Predictions of a model fitted to DFT for materials that may not exist (not calculations)

BaTiN2 in P4/nmm by ML-DFT (r2SCAN) → electronic permittivity 7.57
Mg2ZnB9H9O21 in P2_1/c, no. 14 by ML-DFT (r2SCAN) → electronic permittivity by r2SCAN 2.48
As2TeS2 in Pnma by ML-DFT (r2SCAN) → electronic permittivity by r2SCAN 16.3
CuSnIrS$_{4}$ in Imma by ML-DFT (r2SCAN) → electronic permittivity by r2SCAN 10.7
LiPrO2 in P21/c by ML-hybrid DFT (HSE06) → electronic permittivity 3.90
K2BaO2 in P-1 by ML-DFT (r2SCAN) → electronic permittivity by r2SCAN 3.13
BaHgS$_{2}$ in I$\bar{4}$2d by ML-hybrid DFT (HSE06) → electronic permittivity 5.82
NaLi3SiO4 in I4/m by ML-DFT (r2SCAN) → electronic permittivity by r2SCAN 2.50